Surrogate-model predictions

1. W(110) bonded to GeO2(110) (rutile type): surrogate r²SCAN+rVV10 (remark: this method failed a lab check: a work of adhesion's change between two substrates) work of separation 2.13 J/m²
2. Fm-3m Pt(111) on Fm-3m MgSe(100): surrogate r²SCAN+rVV10 (remark: this method failed a lab check: work of separation) work of separation 1.32 J/m²
3. Fm-3m YSb(100) on R32 Ni3S2(10-11): surrogate r²SCAN+rVV10 work of separation 1.15 J/m²
4. P-3m1 HfTe2(0001) on Fm-3m CaO(100): surrogate r²SCAN+rVV10 (remark: this method failed a lab check: work of separation) work of separation 0.39 J/m²